# Learned estimates of DFT results for materials that may not exist (not first-principles results)

ML-HSE06, on the structure from r2SCAN+U run on FeO16Ti6V (P2, monoclinic) finished: electronic contribution to the dielectric constant = 6.1
ML-HSE06 hybrid DFT run on AsAuRb2S4 (P21/m, monoclinic) finished: predicted band gap = 2.0 eV
ML-r2SCAN+rVV10 with HSE06 band edges run on VN (100) on BiOCl (001), coincidence cell 2 (remark: this method failed a lab check) finished: n-type barrier height = -0.5 eV
ML-r2SCAN meta-GGA run on GeSbSm2 (Cmcm, orthorhombic) (remark: 4f levels left out) finished: predicted band gap = 0.0 eV
an ML model of a dielectric-dependent hybrid + spin-orbit coupling run on BaxSr1−xHfO3 (x = 0.5)/LaScO3 interface, pseudomorphic on BaZr0.75Ti0.25O3(001) (remark: this method failed a lab check) finished: ΔEv (Ba0.5Sr0.5HfO3 relative to LaScO3) = -0.5 eV
ML-r2SCAN+rVV10 run on Ga2TeOS (Cc) (remark: without LO-TO splitting) finished: highest-frequency Γ mode without LO–TO splitting = 645 cm^-1
an ML model of a dielectric-dependent hybrid + spin-orbit coupling run on NaTaxNb1−xO3 (x = 0.75)/KNbO3 interface, pseudomorphic on KTaO3(001) (remark: this method failed a lab check) finished: ΔEv (NaTa0.75Nb0.25O3 relative to KNbO3) = -0.1 eV
ML-r2SCAN+rVV10 with HSE06 band edges run on BiF3 (101)/Ag2ZnSiS4 (010) interface finished: ΔEv (BiF3 relative to Ag2ZnSiS4) = -3.0 eV
ML-HSE06 + spin-orbit coupling run on In0.25Ga0.75As0.25Sb0.75/Hg0.4375Cd0.5625Te on In0.5Al0.5As0.75Sb0.25(001) (remark: this method failed a lab check) finished: ΔEc (Hg0.4375Cd0.5625Te relative to In0.25Ga0.75As0.25Sb0.75) = -0.1 eV
ML-r2SCAN+rVV10 run on amorphous Sn35In23Te31Se11 (remark: a learned potential made the glass) finished: energy of formation ΔEf = -0.2 eV atom⁻¹
ML-r2SCAN with HSE06 band edges run on MoB in contact with InAs (110) (remark: this method failed a lab check) finished: n-type barrier height = -0.6 eV
ML-r2SCAN with HSE06 band edges run on Li2O2 (dilithium peroxide) (P-62m, hexagonal), C substitutional on O (C_O) (remark: further charges may be stable) finished: (0/1−) CTL above the VBM = 3.7 eV